- amorphous Sb57La43 oxide: ML-r²SCAN (remark: a learned potential made the glass) formation energy -2.52 eV/atom
- Si0.53Al0.38Sr0.09O1.57N0.1 glass: ML-r²SCAN (remark: a learned potential made the glass) formation energy -2.90 eV/atom
- 50SrO-25Al2O3-25SiO2 glass (mol%): ML-r²SCAN (remark: a learned potential made the glass) formation energy -3.18 eV/atom
- 61SiO2-35MgO-4TiO2 glass (mol%): ML-r²SCAN (remark: a learned potential made the glass) formation energy -2.92 eV/atom